Values estimated by a neural network for known or invented materials (not simulated directly).

With ML-r2SCAN, we obtain for monoclinic As2 Co7 Sb2 Sr1 (C2/m) a states at Fermi level with spin-orbit coupling of 0.473 per eV per atom.
Calculations on tetragonal Ag2 Al1 Au1 Se4 (I-4) with ML-r2SCAN+rVV10 yield a vibrational free energy (50 K) of 23.5 meV/atom.